compound; space group; system; theory; remark; result
SrAl2S4; P21/c; S on Al's site, in the growth that favours it most; ML-r2SCAN with HSE06 band edges; further charges may be stable; E_form (EF at midgap) 1.55 eV
K2SbInS5; Cmc21; Sb on In's site, in the growth that favours it most; ML-r2SCAN+rVV10 with HSE06 band edges; further charges may be stable; E_form (EF at midgap) 0.10 eV
InAs; No. 186; interstitial H; an ML model of the study of a defect (r2SCAN+rVV10, against HSE06's band edges); further charges may be stable; formation energy of the defect with the Fermi level at mid-gap, under growth conditions that favour it 1.57 eV
SrTaF7; No. 11; interstitial S, in the growth limit that most favours this defect; ML-r2SCAN with HSE06 band edges; further charges may be stable; E_form (EF at midgap) 3.05 eV
MgMoO4; No. 12; interstitial H; an ML model of the study of a defect (r2SCAN, against HSE06's band edges); further charges may be stable; formation energy of the defect with the Fermi level at mid-gap, under growth conditions that favour it 0.38 eV
Ga4GeSb2Te; No. 121; In incorporated on the Ga sublattice, in the growth limit that most favours this defect; ML-r2SCAN+rVV10 with HSE06 band edges; further charges may be stable; E_form (EF at midgap) 0.23 eV
MgCaO2; No. 62; La incorporated on the Ca sublattice, in the growth limit that most favours this defect; ML-r2SCAN with HSE06 band edges; further charges may be stable; E_form (EF at midgap) -0.79 eV
Sr2BiBO6; No. 14; Cl incorporated on the O sublattice, in the growth limit that most favours this defect; ML-r2SCAN with HSE06 band edges; further charges may be stable; E_form (EF at midgap) 1.94 eV
LuCu2InTe4; I-4; Te vacancy, in the growth that favours it most; ML-r2SCAN with HSE06 band edges; further charges may be stable; E_form (EF at midgap) 2.21 eV
BeSnAsP; No. 9; Fe incorporated on the Sn sublattice; an ML model of the study of a defect (r2SCAN, against HSE06's band edges); further charges may be stable; formation energy of the defect with the Fermi level at mid-gap, under growth conditions that favour it 1.56 eV
KNaLiP7; No. 19; P on the Na site, in the growth limit that most favours this defect; ML-r2SCAN with HSE06 band edges; further charges may be stable; E_form (EF at midgap) 1.60 eV
RbSn2(PO4)3; No. 148; N incorporated on the O sublattice, in the growth limit that most favours this defect; ML-r2SCAN with HSE06 band edges; further charges may be stable; E_form (EF at midgap) 2.70 eV